Surrogate-model predictions

[ML-predicted r2SCAN+rVV10] lanthanum gallate (001)/Ga2AsP(112) [zincblende (110)] interface: work of separation = 1.55 J m⁻²
[ML-predicted r2SCAN+rVV10] SrGeTeO6(11-20)/yttrium orthoaluminate (110) interface: work of separation = 2.23 J m⁻²